Predictions of a model fitted to DFT for real and hypothetical materials:

We ran ML-r²SCAN+rVV10 on Bi2Te3·4H2O (Cm) and found that its electron band mass is 0.41 mₑ.
We ran ML-DFT-r2SCAN on NaAg3TiS4 (P-43m) and found that its shear modulus is 9.5 GPa.
We ran ML-DFT-r2SCAN on cubic perovskite rubidium tantalate (at 300 K) and found that its isotopically pure lattice thermal conductivity is 9.2 W/m·K.
When a Ge atom occupying an As lattice site in Sr3Al2As4 (C2/c) (in the growth that favours it most) is calculated with ML-r²SCAN+rVV10 with HSE06 band edges (remark: further charges may be stable), the formation energy with the Fermi level at midgap is 0.62 eV.
When Nb in Ti at 850 K is calculated with ML-DFT-r2SCAN, the grain boundary segregation free energy is -0.25 eV.
We ran an ML model of a dielectric-dependent hybrid+SOC on KTaO3/PbSnO3, coherently strained to (001)-oriented BaTiO3 (remark: this method failed a lab check) and found that its valence band step from the second layer to the first layer is -0.59 eV.
When Sr2Gd3GaFe4Cu2O16 (P-3) is calculated with ML-r²SCAN+U, the heat of formation is -2.43 eV/atom.
We ran ML-r²SCAN with HSE06 band edges on a native Ge interstitial in barium orthogermanate (Pnma) (in the growth that favours it most) (remark: further charges may be stable) and found that its formation energy with the Fermi level at midgap is 3.10 eV.
We ran ML-r²SCAN+rVV10 on amorphous Ga25In15Sb35Se25 (remark: a learned potential made the glass) and found that its material density is 5.70 g/cc.
We ran ML-DFT-HSE06 on CaBr2·2H2O (Pbcn) and found that its ion-clamped dielectric constant is 2.62.
When a dilute Mn impurity in fcc silver is calculated with ML-DFT-r2SCAN, the E_sol relative to the pure solute element is 0.21 eV.
We ran ML-RPBE on the La2Co2In(010) surface (Cmmm) and found that its DFT-RPBE adsorption energy E_ads of O is -1.75 eV.
We ran ML-DFT (LDA) on PdVSe (P213) and found that its heat of formation is -0.37 eV/atom.
We ran ML-r²SCAN+rVV10 on CoAl(110)/FeB-structured HfSi(210) (remark: this method failed a lab check) and found that its interfacial work of separation is 3.26 J m⁻².
We ran ML-DFT-PBEsol on Gd2Mn4PoB6O15 (P1) and found that its static dielectric constant ε_0 is 11.8.
We ran ML-r²SCAN+rVV10 on the SiS2(100) [Ibam]/La2Hf2O7(110) [Fd-3m] interface (remark: this method failed a lab check) and found that its interfacial work of separation is 0.21 J m⁻².
When Ba2ZnNiO5 (P2221) is calculated with ML-r²SCAN+U, the effective mass of a hole (m*_h) is 7.0 mₑ.
When Sc7Sn3C2 (Cmmm) is calculated with ML-r²SCAN, quasi-harmonic to first order, the mean linear thermal expansion coefficient at 300 K from r2SCAN is 9.7 ×10⁻⁶ K⁻¹.
When Pt(111)/TiO2-terminated cubic perovskite-structured BaTiO3(001) is calculated with ML-r²SCAN+rVV10 with HSE06 band edges, the n-type Schottky barrier height is 0.54 eV.
When Tl2SnH2F8 (P4/m) is calculated with ML-DFT-r2SCAN, the electron band mass is 0.77 mₑ.
We ran ML-DFT-HSE06 on Pr3MoO6Cl3 (P63/m) and found that its ion-clamped dielectric constant is 4.26.
We ran ML-DFT-HSE06 on an O atom occupying a F lattice site in Ba3Al2F12 (Pnnm) (remark: further charges may be stable) and found that its ε(+1/0) − E_v is 1.34 eV.
We ran ML-r²SCAN+rVV10 with HSE06 band edges on BaTiF6(11-20) [R-3m] covered by LaTe(100) [Fm-3m] (remark: this method failed a lab check) and found that its n-type Schottky barrier height is 0.47 eV.
We ran ML-r²SCAN+rVV10 with HSE06 band edges on a B atom occupying a C lattice site in PtC2S2 (C2/m) (remark: further charges may be stable) and found that its ε(0/−1) − E_v is 0.70 eV.